Machine-learning estimates, not calculations

Calculations on a complex of Au in place of one Ge atom and C at a Ge site in germanium with surrogate HSE06 yield a binding energy at E_F = the conduction band's bottom of 0.25 eV.
With surrogate HSE06, we obtain for the Al_Zr-Ni_i complex in monoclinic ZrO2 (remark: shallow levels aren't counted) a transition level above valence band (+1/0) of 2.44 eV.
Calculations on Ge at a Si site paired with a N_i interstitial in hafnon, HfSiO4 with ML-predicted HSE06 (remark: shallow levels aren't counted) yield a transition level for -2/-3 relative to the VBM of 6.78 eV.
With surrogate HSE06, we obtain for a single H interstitial immediately neighbouring Si at a site normally held by O in bixbyite In2O3 a binding energy (positive if they attract) (Fermi level at mid-gap) of -0.98 eV.
Calculations on Sb on Si's site next to interstitial Cu in diamond cubic Si with surrogate HSE06 yield a binding energy of the pair in charge state +1 of 0 eV.
With ML-estimated HSE06, we obtain for the nearest-neighbour configuration of Se at a site normally held by O and one Ga atom in place of a host Al atom in α-Al2O3 (remark: shallow levels aren't counted) an energy of the +2/+1 transition above the valence band top of 1.36 eV.
With ML-predicted HSE06, we obtain for Zr on Al's site next to interstitial C in wurtzite AlN (P63mc) a complex binding energy with E_F at the valence band's top of -1.99 eV.
With ML-predicted HSE06, we obtain for the Sn-on-W substitution directly beside Ni at a site normally held by W in bulk 2H-WS2 (remark: shallow levels aren't counted) a 0/-1 charge-state transition energy above the VBM of 0.11 eV.
With surrogate HSE06, we obtain for a single Hf atom replacing Ga paired with Fe at a site normally held by Ga at nearest-neighbour distance in wurtzite GaN a binding energy (positive if they attract) (Fe_Ga(0) + Hf_Ga(+1) → Fe_Ga–Hf_Ga(+1)) of 0.09 eV.
With ML-estimated r2SCAN, we obtain for C interstitial, q = -2 in SiGe, ordered as zinc blende (the real alloy is random) a migration energy of 0.96 eV.
With surrogate HSE06, we obtain for a complex of the P_Ga substitutional defect and an interstitial Co atom at nearest-neighbour separation in zinc-blende GaSb a stabilization energy of the pair in P_Ga(0) + Co_i(+1) → P_Ga–Co_i(+1) of 0.42 eV.
Calculations on the S_O-Sc_Ga complex in beta-Ga2O3 with ML-HSE06 yield a pair binding energy (S_O(+2) + Sc_Ga(0) → S_O–Sc_Ga(+2)) of -0.12 eV.
Calculations on tantalum replacing an indium atom next to the indium vacancy in InGaZnO4 (P2/m) (an ordered alloy) with ML-estimated HSE06 (remark: shallow levels aren't counted) yield a transition level above valence band (+2/0) of 0.7 eV.
With ML-r2SCAN, we obtain for boron migration by the vacancy mechanism in GaP (F-43m) (zinc-blende, on Ga's site, paired with a vacancy of Ga, charge -3) an energy barrier for diffusion (excluding formation) of 2.35 eV.
With ML-HSE06, we obtain for zirconium substituting for zinc next to interstitial carbon in wurtzite ZnO (P63mc) an association energy for Zr_Zn(+2) + C_i(0) + e⁻ → Zr_Zn–C_i(+1) of 0.56 eV.
With ML-estimated HSE06, we obtain for the Mg_In-Mg_In pair in In0.5Ga0.5As, with In and Ga in alternate (001) planes (the real alloy is mostly random) a binding energy (positive if they attract) (between neutral defects) of -0.17 eV.
Calculations on vacancy-assisted I on C sites (with V_C) [-1] in SiC (P63mc) (4H) with estimated r2SCAN yield a diffusion barrier of 4.56 eV.
Calculations on N on C's site next to Si on C's site in diamond with ML-estimated HSE06 yield a binding energy with pair and constituents neutral of 1 eV.
Calculations on a vacancy on the O sublattice in the first coordination shell of Li at an interstitial site in rutile SnO2 with ML-HSE06 yield an energy gain upon v_O(0) + Li_i(+1) → v_O–Li_i(+1) of 0.26 eV.
With surrogate HSE06, we obtain for Au migration by the interstitial mechanism in WSe2 (P63/mmc) (bulk 2H, charge +1) a rate-limiting migration barrier of 0.84 eV.
With estimated r2SCAN, we obtain for the F interstitial, q = -1 in anatase TiO2 a hopping barrier for long-range diffusion of 0.58 eV.
Calculations on C on the O site next to Cd in place of one Hf atom in HfZrO4 (Pc) (an ordered alloy) with ML-predicted HSE06 yield an equilibrium binding energy at mid-gap of 2.91 eV.
Calculations on one Co atom in an interstitial position in the first coordination shell of Sc substituting for Hf in monoclinic HfO2 (P21/c) with ML-predicted HSE06 yield a binding energy of the +2 complex of 1.16 eV.
With estimated HSE06, we obtain for the F_As-N_i pair in ZB GaAs a binding energy at E_F = the valence band's top of 1.28 eV.